Calculated results with some random noise added

With approximate HSE06, we obtain for a single Cd atom replacing In as a nearest neighbour of Be on the In sublattice in zinc-blende InP a binding energy with the Fermi level at the conduction band's bottom of -0.49 eV.

With approximate HSE06, we obtain for F on O's site next to Sc on Hf's site in Hf0.5Zr0.5O2 in hafnia's polar orthorhombic form, with Hf and Zr in alternate (001) planes a binding energy for F_O(-1) + Sc_Hf(-1) → F_O–Sc_Hf(-2) of 0.03 eV.

With approximate HSE06, we obtain for the Zr-on-Hf substitution adjacent to a single La atom replacing Hf in polar orthorhombic HfO2 a 0/-1 thermodynamic level (from VBM) of 0.67 eV.

With approximate r2SCAN, we obtain for Sn_Ga bound to a nearest-neighbour Ga vacancy, q = -2 in GaN (space group P63mc) (wurtzite) an activation energy for migration (within the (0 0 1) plane) of 2.5 eV.

Calculations on a complex of Cl substituting for O and a single Sr atom replacing Zr at nearest-neighbour separation in monoclinic ZrO2 with approximate HSE06 (remark: Cl_O–Sr_Zr(+1) has rearranged away from the named sites; the host may rearrange around Cl_O–Sr_Zr(+1)) yield a +1/-1 charge-state transition energy above the VBM of 1.15 eV.

With approximate HSE06, we obtain for an Al atom occupying a Si site next to La substituting for Hf in hafnon, HfSiO4 (remark: Al_Si–La_Hf can rearrange into a lower defect) a 0/-1 ionization level above the VBM of 0.13 eV.

With approximate HSE06, we obtain for Be at a site normally held by Si paired with Al substituting for Si at nearest-neighbour distance in 4H-SiC a transition level above valence band (-2/-3) of 1.75 eV.

Calculations on Zn migration by the interstitial mechanism in Si3N4 (space group P63/m) (β-phase, charge 0) with approximate r2SCAN yield an energy barrier for diffusion (excluding formation) (along [0 0 1]) of 0.29 eV.

Calculations on the 0 state of S interstitial in rutile GeO2 with approximate r2SCAN yield a long-range migration barrier (along [0 0 1]) of 0.49 eV.

With approximate HSE06, we obtain for Si on the B sublattice with N occupying one B site as its nearest neighbour in bulk hexagonal BN (remark: the host may rearrange around N_B–Si_B(0)) a E_C − ε(+1/0) of 3.22 eV.

Calculations on a single O vacancy next to Mg at a site normally held by Ti in rutile TiO2 (space group P42/mnm) with approximate HSE06 (remark: sensitive to the host's soft mode) yield a transition level above valence band (0/-1) of 3.29 eV.